Estimated by a model fitted to DFT

| Crystal | Space group | Case | Method | Remark | Result |
|---|---|---|---|---|---|
| bixbyite In2O3 | Ia-3 | As on In's site next to Ti on In's site | ML-DFT-HSE06 | - | complex binding energy for n-type limit, E_F = E_c (positive means attraction) 0.24 eV |
| α-quartz GeO2 | - | complex formed by hafnium at the germanium position and an interstitial lithium atom | ML-predicted DFT-HSE06 | shallow levels aren't counted | (+1/−1) charge transition level below the CBM 0.66 eV |
| cubic BAs | F-43m | Al on B's site next to a vacancy of B | ML-DFT-HSE06 | - | complex binding energy for E_F = E_v + E_g/2 (positive means attraction) 0.56 eV |
| anatase TiO2 | - | complex formed by arsenic at the titanium position and an interstitial beryllium atom | ML-predicted DFT-HSE06 | shallow levels aren't counted | (+3/+1) charge transition level above the VBM 3.08 eV |
| AlN | - | complex formed by lithium at the aluminum position and an interstitial vanadium atom | ML-predicted DFT-HSE06 | - | complex binding energy for Li_Al (q = -1) + vanadium_i (q = +2) ⇌ (Li_Al-vanadium_i) (q = +1) (positive means attraction) 3.69 eV |
| alpha-quartz SiO2 | P3_221, no. 154 | complex formed by barium at the silicon position and an interstitial lithium atom | ML-DFT-HSE06 | - | complex binding energy for Ba_Si (q = -2) + Li_i (q = +1) ⇌ (Ba_Si-Li_i) (q = -1) (positive means attraction) 2.91 eV |
| AlAs | F-43m | Co migration by the interstitial mechanism, zinc-blende, charge 0 | estimated DFT-HSE06 | - | migration barrier 0.41 eV |
| 3C-SiC | - | complex formed by arsenic at the silicon position and a vacant silicon site | surrogate DFT-HSE06 | shallow levels aren't counted | (+1/0) charge transition level above the VBM 0.81 eV |
| GaAs | - | Hf_i migration, charge state 0 | estimated DFT-HSE06 | - | migration barrier 1.69 eV |
| β-Si3N4 | - | complex formed by an interstitial beryllium atom and an interstitial potassium atom | ML-estimated DFT-HSE06 | shallow levels aren't counted | (+1/−1) charge transition level above the VBM 4.47 eV |
| wurtzite BeO | P6_3mc, no. 186 | Sb_i migration, charge state +3 | ML-predicted DFT-HSE06 | - | migration barrier 2.66 eV |
| α-Al2O3 | - | complex formed by niobium at the aluminum position and an interstitial potassium atom | surrogate DFT-HSE06 | shallow levels aren't counted | (+3/+2) charge transition level above the VBM 3.36 eV |